Estimated by a model fitted to DFT

Within estimated HSE06, a complex of Cl incorporated on the C sublattice and Cl incorporated on the C sublattice in beta-silicon carbide (remark: shallow levels aren't counted) is found to have a transition level above valence band (+4/+3) of 1.08 eV. Within ML-predicted HSE06, Na on Hf's site next to interstitial Ni in HfO2 [Pca21] is found to have a binding energy (positive if they attract) (Fermi level at the conduction band's bottom) of -0.23 eV. A complex of interstitial Na and interstitial Li in bromellite (beryllia) was studied in ML-predicted HSE06, where its binding energy (positive if they attract) (Li_i(-1) + Na_i(-1) → Li_i–Na_i(-2)) equals 0.28 eV. Within surrogate HSE06, a complex of interstitial N and In incorporated on the Ga sublattice in β-gallia is found to have a binding energy (positive if they attract) (Fermi level at the host's own trapped hole's level) of -0.34 eV.